Within ML-r2SCAN with HSE06 band edges, a S-on-Cd antisite in CdS (F-43m) (in the growth that favours it most) (remark: further charges may be stable) is found to have an energy of formation for net charge +2 with the electron chemical potential at the VBM of 1.13 eV.

Within ML-r2SCAN with HSE06 band edges, Co on Pb's site in Rb2Li14Pb3O14 (Immm) (in the growth that favours it most) (remark: further charges may be stable) is found to have an energy of formation for net charge +2 with the electron chemical potential at the VBM of -0.05 eV.

Within ML-r2SCAN+rVV10 with HSE06 band edges, Ga replacing Cd in LiCd3In7Te5Se9 (P-1) (in the growth that favours it most) (remark: further charges may be stable) is found to have an energy of formation for net charge +2 with the electron chemical potential at the VBM of -0.21 eV.

Within ML-r2SCAN with HSE06 band edges, a Mg vacancy in MgBeGe2N4 (I-4) (in the growth that favours it most) (remark: further charges may be stable) is found to have an energy of formation for net charge +2 with the electron chemical potential at the VBM of 3.45 eV.

Within ML-r2SCAN+rVV10 with HSE06 band edges, an In vacancy in BiInS3 (Cmc2_1) (in the growth that favours it most) (remark: further charges may be stable) is found to have an energy of formation for net charge +2 with the electron chemical potential at the VBM of 0.42 eV.

An In vacancy in InAlN2 (I-42d) (in the growth that favours it most) was studied in ML-r2SCAN with HSE06 band edges (remark: further charges may be stable), where its energy of formation for net charge +2 with the electron chemical potential at the VBM equals 4.23 eV.

A Si-on-N antisite in Si3N4 (Fd-3m) (in the growth that favours it most) was studied in ML-r2SCAN with HSE06 band edges (remark: further charges may be stable), where its energy of formation for net charge +2 with the electron chemical potential at the VBM equals 2.91 eV.

Within ML-r2SCAN with HSE06 band edges, Co replacing Mg in Mg6SeS5 (C2/m) (in the growth that favours it most) (remark: further charges may be stable) is found to have an energy of formation for net charge +2 with the electron chemical potential at the VBM of -0.26 eV.

A P vacancy in Ca3Al2P4 (C2/c) (in the growth that favours it most) was studied in ML-r2SCAN with HSE06 band edges (remark: further charges may be stable), where its energy of formation for net charge +2 with the electron chemical potential at the VBM equals 0.19 eV.

Interstitial B in B2O3 (P21/c) (in the growth that favours it most) was studied in ML-r2SCAN with HSE06 band edges (remark: further charges may be stable), where its energy of formation for net charge +2 with the electron chemical potential at the VBM equals -1.80 eV.

A Ca-on-Ba antisite in Ba2CaAs2 (Cmc2_1) (in the growth that favours it most) was studied in ML-r2SCAN+rVV10 with HSE06 band edges (remark: further charges may be stable), where its energy of formation for net charge +2 with the electron chemical potential at the VBM equals 1.05 eV.

Within ML-r2SCAN with HSE06 band edges, a Zn vacancy in Ca6Zr2ZnO11 (P4_122) (in the growth that favours it most) (remark: further charges may be stable) is found to have an energy of formation for net charge +2 with the electron chemical potential at the VBM of 2.74 eV.